Machine-learning estimates, not calculations

Q: What does ML-r2SCAN+rVV10 give for bct In(110)/rhombohedral InBO3(10-14) (remark: this method failed a lab check: work of separation)?
A: The work of separation is 0.62 J/m².

Q: What does ML-r2SCAN+rVV10 give for cubic TaN(100)/monoclinic Ga2S3(010) (remark: this method failed a lab check: work of separation)?
A: The work of separation is 1.09 J/m².

Task: estimate the ML-r2SCAN+rVV10 result for the interface between Y(0001) and YAlO3(001) (remark: this method failed a lab check: a work of adhesion's change between two substrates).
Answer: work of separation 2.1 J/m²

Task: estimate the ML-r2SCAN+rVV10 result for I4/mmm Pt2Si(112) on Fm-3m ErAs(100).
Answer: work of separation 1.97 J/m²

Task: estimate the ML-r2SCAN+rVV10 result for ε-Cu15Si4(110)/face-centered cubic Rh(100).
Answer: work of separation 4.32 J/m²

Task: estimate the ML-r2SCAN+rVV10 result for cubic Co2MnSi(111)/monoclinic TaSb2(001).
Answer: work of separation 3.97 J/m²

Q: What does ML-r2SCAN+rVV10 give for tetragonal SrNb4O6(001)/rhombohedral KHoS2(0001) (remark: this method failed a lab check: work of separation)?
A: The work of separation is 0.46 J/m².

Q: What does ML-r2SCAN+rVV10 give for Fe2P-type Pd2Si(10-10)/trigonal Ta2C(10-10)?
A: The work of separation is 4.74 J/m².

Task: estimate the ML-r2SCAN+rVV10 result for cubic BeSe(110)/α-Li3N(10-10).
Answer: work of separation 0.48 J/m²

Q: What does ML-r2SCAN+rVV10 give for orthorhombic Li2PdO2(001)/tetragonal ZnSnAs2(100)?
A: The work of separation is 0.64 J/m².

Task: estimate the ML-r2SCAN+rVV10 result for Pm-3m Sc3InN(111) on P6/mmm MgB2(0001).
Answer: work of separation 5.97 J/m²

Q: What does ML-r2SCAN+rVV10 give for Ir(111) on Y-ended YB2(11−21) (aluminium diboride structure) (remark: this method has passed no lab check, and failed one on pairs that react)?
A: The work of separation is 3.48 J/m².

Task: estimate the ML-r2SCAN+rVV10 result for tetragonal ZrH2(112)/face-centered cubic Au(111).
Answer: work of separation 2.35 J/m²

Task: estimate the ML-r2SCAN+rVV10 result for Cmcm Y3Ge4(001) on Fm-3m Na2Te(110) (remark: this method failed a lab check: work of separation).
Answer: work of separation 0.87 J/m²

Q: What does ML-r2SCAN+rVV10 give for cubic MgPd(100)/orthorhombic TiGe2(111)?
A: The work of separation is 2.81 J/m².

Task: estimate the ML-r2SCAN+rVV10 result for face-centered cubic Al(100)/cubic ZrOS(100) (remark: this method failed a lab check: work of separation).
Answer: work of separation 1.72 J/m²

Task: estimate the ML-r2SCAN+rVV10 result for Pm-3m NiAl(110) on R-3m RbHoSe2(10-14) (remark: this method failed a lab check: work of separation).
Answer: work of separation 0.76 J/m²

Task: estimate the ML-r2SCAN+rVV10 result for hexagonal Zr(10-11)/tetragonal NbRu(111).
Answer: work of separation 4.56 J/m²

Task: estimate the ML-r2SCAN+rVV10 result for monoclinic MoO2(010)/M-GdNbO4(110) (remark: this method failed a lab check: work of separation).
Answer: work of separation 1.04 J/m²

Task: estimate the ML-r2SCAN+rVV10 result for P-4m2 InGaSb2(112) [zincblende (110)] on P42/nmc ZrO2(100).
Answer: work of separation 0.73 J/m²

Task: estimate the ML-r2SCAN+rVV10 result for Im-3m Nb(110) on I4/mcm V5Si3(100).
Answer: work of separation 4.4 J/m²

Q: What does ML-r2SCAN+rVV10 give for P-6m2 WC(10-10) on R-3c InF3(11-20) (remark: this method failed a lab check: work of separation)?
A: The work of separation is 0.72 J/m².

Q: What does ML-r2SCAN+rVV10 give for hexagonal Zr(0001)/face-centered cubic Au(110)?
A: The work of separation is 3.97 J/m².

Task: estimate the ML-r2SCAN+rVV10 result for trigonal Ta2C(0001)/orthorhombic YGe3(001).
Answer: work of separation 3.63 J/m²

Q: What does ML-r2SCAN+rVV10 give for Fm-3m Cu(110) on Pm-3m CoAl(110)?
A: The work of separation is 3.5 J/m².

Q: What does ML-r2SCAN+rVV10 give for I4/mmm TiAl3(001) on Pm-3m ScAl3(100)?
A: The work of separation is 3.3 J/m².

Q: What does ML-r2SCAN+rVV10 give for cubic BaNbO3(100)/B1 NdTe(100)?
A: The work of separation is 1.29 J/m².

Task: estimate the ML-r2SCAN+rVV10 result for Pm-3m FeNi3(110) on P6/mmm ThNi2(0001).
Answer: work of separation 4.92 J/m²

Q: What does ML-r2SCAN+rVV10 give for Fm-3m LiI(110) on Fm-3m SnF3(110)?
A: The work of separation is 0.34 J/m².

Q: What does ML-r2SCAN+rVV10 give for hexagonal AlB2(10-11)/monoclinic TaAs2(20-1)?
A: The work of separation is 1.91 J/m².

Task: estimate the ML-r2SCAN+rVV10 result for cubic LaB6(111)/monoclinic HfTe3(001).
Answer: work of separation 0.66 J/m²

Q: What does ML-r2SCAN+rVV10 give for ζ-Fe2N-type W2C(101)/CuAu-type NbIr(110)?
A: The work of separation is 5.25 J/m².